Rough figures, taken from calculations and perturbed at random.

Checked the approximate PBE0 complex binding energy for Al_Ga[0] + Li_Zn[0] → (Al_Ga-Li_Zn)[0] (energy released on pairing) for a pair made of Zn-site Li and Ga-site Al in monoclinic ZnGaInO4 (P2/m, No. 10, alloy in an ordered configuration) and got -0.22 eV.
Approximate r2SCAN+rVV10 with HSE06 band edges predicts the barrier height ΦBp for tetragonal ZrS(001) on a cubic Dy2O3(110) substrate (remark: this method failed a lab check: a barrier's change between two metals on one substrate; 4f levels left out) to be 4.2 eV.
Question: For the Ni host with W solute at T = 700 K, what is the segregation energy at the most favourable site in approximate r²SCAN? Answer: about -0.4 eV.
Based on approximate dielectric-dependent hybrid with spin–orbit coupling, the conduction band step from PbSn0.75Ti0.25O3 to Sr0.5Pb0.5Hf0.25Ti0.75O3 for the PbSnxTi1−xO3 (x = 0.75)–Sr0.5Pb0.5Hf0.25Ti0.75O3 heterointerface, strained to PbSn0.75Ti0.25O3 (001) (remark: this method failed a lab check: barrier for electrons) is estimated at -0.36 eV.
We consider trigonal La2O3(0001) on top of hexagonal YSF(0001), for which the approximate r2SCAN+rVV10 with HSE06 band edges valence band step from YSF to La2O3 is about -0.2 eV.
[approximate r2SCAN with HSE06 band edges] The barrier height ΦBp for the 6H-SiC(000-1)/Ga interface (remark: this method failed its lab check) is about 0.45 eV.
The short answer is that the approximate r2SCAN (Ansatz, on a learned potential's structure, mesh ang: 23) segregation energy normalised per defect for the vacancy-containing Σ3(111) Mo grain boundary (small-volume atomic site vacant) is -3.0 eV.
Approximate HSE06 puts the metastable trap level Et − Ev (+/0) for a pair made of a vacancy on the P sublattice and In-site Zn in ZB InP at 0.53 eV.
Estimated conduction band step from CoF2 to AlInP2 for tetragonal AlInP2(112) [zincblende (110)] on top of tetragonal CoF2(100) (approximate r2SCAN+rVV10 with HSE06 band edges): about 0.04 eV.
Within the approximate HSE06 approximation, the complex binding energy for Ca_Ga[0] + Mg_Ga[0] → (Ca_Ga-Mg_Ga)[0] (energy released on pairing) for a pair made of Ga-site Mg and Ga-site Ca in wurtzite GaN (P6_3mc, No. 186) takes the value 0.6 eV.
For a nitrogen–gallium divacancy in wurtzite GaN (P6_3mc, No. 186), the trap level Et − Ev (+/0) expected from approximate r²SCAN is about 0.7 eV.
Density functional theory with approximate r2SCAN (Ansatz, on VASP's structure, spin orbit: False) puts the change in electron barrier height (ΔΦB,n) for a-Mo0.33Si0.67/Si (contact sample 2, dopant: Sb_Si, plane 3, site 1, NN: 4 Si) at -0.5 eV.
According to approximate HSE06 with spin–orbit coupling, the valence band step from InAs0.1875P0.8125 to In0.8125Al0.1875As for In0.8125Al0.1875As/InAs0.1875P0.8125 on InP(001) equals 0.4 eV.
We report the approximate HSE06 (VASP, unrelaxed, k points: 2) change in electron barrier height (ΔΦB,n) for the amorphous Ti0.62(Si,Ge)0.38 contact to Si0.5Ge0.5 with Ge replaced by P in the film (sample 1, site 9, neighbours: 9 Ti) as about 0.02 eV.
The value we adopt for the approximate PBE0 trap level Et − Ev (8+/6+) of a pair made of a vacancy on the O sublattice and O-site S in monoclinic HfO2 (P2_1/c, No. 14) (remark: S_O–v_O(+8) is lower with its parts further apart; S_O–v_O(+8) has rearranged away from the named sites; S_O–v_O(+8) may not be converged; S_O–v_O(+6) is lower with its parts further apart; S_O–v_O(+6) has rearranged away from the named sites; S_O–v_O(+6) may not be converged; the host may rearrange around S_O–v_O(+6); the host may rearrange around S_O–v_O(+8); a level of S_O–v_O may be missing) is 1.0 eV.
With the approximate HSE06 functional, the segregation energy relative to bulk germanium for interstitial F at the GaAs/Ge(001) interface (at a coverage of 1.55 × 10¹⁴ atoms cm⁻²) works out to about -0.52 eV.
According to approximate PBE0, the complex binding energy for F_O[+] + V_La[0] → (F_O-V_La)[+] (energy released on pairing) for a pair made of a vacancy on the La sublattice and O-site F in A-type La2O3 (remark: the host may rearrange around F_O–v_La(+1); F_O–v_La can rearrange into a lower defect; the host may rearrange around v_La(0)) equals about 0.70 eV.
